formula, theory, n-type barrier height [eV]
CuAu(101)/tetragonal zirconia-type HfO2(001) interface, ML-r2SCAN+rVV10 with HSE06 band edges, 1.89
Pb(001)/Na2O(111) interface, ML-r2SCAN+rVV10 with HSE06 band edges, 2.29
Au(111) on Bi2O3(010) (bismite structure), ML-r2SCAN+rVV10 with HSE06 band edges, 1.80
Na(110)/LiF(001) interface, ML-r2SCAN+rVV10 with HSE06 band edges, 4.65
Sb(0001)/BiOCl(001) interface, ML-r2SCAN+rVV10 with HSE06 band edges, 0.09
Zn(0001) on BeO(10−10) (wurtzite structure), ML-r2SCAN+rVV10 with HSE06 band edges, 4.86
Au(001)/BaSO4(001) interface, ML-r2SCAN+rVV10 with HSE06 band edges, 4.77
RuAl(110)/CeO2(110) interface, ML-r2SCAN+rVV10 with HSE06 band edges, 0.74
CuPd(110)/MgO(110) interface, ML-r2SCAN+rVV10 with HSE06 band edges, 3.47
CuAu(101)/diamond-type C(111) interface, ML-r2SCAN+rVV10 with HSE06 band edges, 3.83
Y(0001)/ZnAl2O4(001) interface, ML-r2SCAN+rVV10 with HSE06 band edges, 1.33
Os(0001)/MgAl2O4(001) interface, ML-r2SCAN+rVV10 with HSE06 band edges, 3.67
Pt(001)/anatase-type TiO2(101) interface, ML-r2SCAN+rVV10 with HSE06 band edges, 0.53
Cd(0001)/HfGeO4(112) interface, ML-r2SCAN+rVV10 with HSE06 band edges, 2.77
RuAl(110)/Ca-terminated CaZrO3(010) interface, ML-r2SCAN+rVV10 with HSE06 band edges, 1.92
TiN(001)/Ti-terminated PbTiO3(100) interface, ML-r2SCAN+rVV10 with HSE06 band edges, 0.34
Os(0001) on KCl(110) (rock salt structure), ML-r2SCAN+rVV10 with HSE06 band edges, 2.87
Pb(111)/Na2O(111) interface, ML-r2SCAN+rVV10 with HSE06 band edges, 1.93
Cu(001) on Ga2O3(11−20) (corundum structure), ML-r2SCAN+rVV10 with HSE06 band edges, 0.77
RuAl(110)/Hf-terminated SrHfO3(010) interface, ML-r2SCAN+rVV10 with HSE06 band edges, 2.53
Pt(111) on YTaO4(010) (M′-fergusonite structure), ML-r2SCAN+rVV10 with HSE06 band edges, 1.93
Ir(001)/B2O3(01−11) interface, ML-r2SCAN+rVV10 with HSE06 band edges, 4.08
Ga(010)/baddeleyite-type HfO2(−111) interface, ML-r2SCAN+rVV10 with HSE06 band edges, 1.88
CuAu(101) on YAlO3(100) (orthorhombic perovskite structure), ML-r2SCAN+rVV10 with HSE06 band edges, 3.61